Output of a DFT surrogate for possibly hypothetical materials.

When Be in Al at 900 K is calculated with ML-r2SCAN meta-GGA, the grain boundary segregation free energy is -0.37 eV.
We ran ML-r2SCAN+D3 on amorphous Si16Ge7Te51Se26 (remark: a learned potential made the glass) and found that its E_form is -0.09 eV atom⁻¹.
We ran ML-r2SCAN meta-GGA on Li2ErScF8 in I-4 (remark: 4f levels left out) and found that its estimated band gap E_g is 7.10 eV.
When CuGe2 in P-1 is calculated with ML-r2SCAN meta-GGA, the resistivity ρ at 300 K is 21.2 uOhm cm.
When Ta11Zn4 in P4_2/mnm is calculated with ML-r2SCAN meta-GGA, the formation enthalpy is -0.01 eV atom⁻¹.
When Mg4Ga6Te13 in I-43m is calculated with ML-r2SCAN meta-GGA, the shear modulus is 15.6 GPa.
When Pm-3m YMg(111) on Pmc21 AlInN2(100) [wurtzite (11-20)] is calculated with ML-r2SCAN+rVV10 with HSE06 band edges (remark: this method failed a lab check), the n-type barrier height is 0.55 eV.
We ran ML-r2SCAN+rVV10 on Mg2ZnSbAs in P3m1 (at 300 K) and found that its lattice contribution to thermal conductivity in the isotopically pure limit is 1.45 W m⁻¹ K⁻¹.
We ran ML-r2SCAN meta-GGA on Ag2GeSb3TeS4 in R3m (at 300 K) and found that its lattice contribution to thermal conductivity in the isotopically pure limit is 0.57 W m⁻¹ K⁻¹.
We ran ML-r2SCAN+rVV10 with HSE06 band edges on the Mg(0001)/RuSi(110) interface (remark: this method failed a lab check) and found that its n-type barrier height is 0.39 eV.
When chlorine in tungsten at 650 K is calculated with ML-r2SCAN meta-GGA, the grain boundary segregation free energy is -2.80 eV.
When monolayer SnSe2 on Mo(110) is calculated with ML-r2SCAN+rVV10 with HSE06 band edges (remark: this method failed a lab check), the n-type barrier height is 0.49 eV.
We ran ML-r2SCAN+rVV10 on a rhombohedral LaAlO3(11-20)/Na2S5(110) stack (remark: this method failed a lab check) and found that its work of separation per unit area is 0.57 J m-2.
When Ni4CuAl5 in P4/mmm is calculated with ML-r2SCAN meta-GGA, the unscreened plasma frequency is 6.37 eV.
We ran ML-r2SCAN with HSE06 band edges on the point defect Gd(In) in CuInW2O8 in C2/c (in the growth environment that most promotes this defect) (remark: further charges may be stable) and found that its E_form (E_F at midgap) is 0.08 eV.
When CaMgS2 in R-3m is calculated with ML-r2SCANh, the formation enthalpy is -2.09 eV atom⁻¹.
We ran ML-r2SCAN+rVV10 with HSE06 band edges on monolayer h-BN on Ag(100) (remark: this method failed a lab check) and found that its n-type barrier height is 2.47 eV.
When La4AlSi in R3m is calculated with ML-r2SCAN meta-GGA, the formation enthalpy is -0.39 eV atom⁻¹.
We ran ML-r2SCAN meta-GGA on YCd3P3 in P63/mmc and found that its effective mass of a hole (m*_h) is 0.40 m_0.
We ran ML-RPBE on the (101) surface of HfIrGe in Pnma and found that its DFT-RPBE adsorption energy E_ads of C is 1.97 eV.
When the (110) surface of TiRhPtZn in F-43m is calculated with ML-r2SCAN meta-GGA, the E_surf is 1.57 J m-2.
When amorphous Ti41Zr35Nb14Ca10 oxide is calculated with ML-r2SCAN+rVV10 (remark: a learned potential made the glass), the E_form is -3.39 eV atom⁻¹.
We ran ML-HSE06 hybrid DFT on the point defect V(Ge) in GeZrO4 in Cmmm (remark: further charges may be stable) and found that its transition level ε(0/1-) measured from the VBM is 1.15 eV.
When Cs2Rb3ClO6 in C2/m is calculated with ML-r2SCAN meta-GGA, the effective mass of electrons is 0.65 m_0.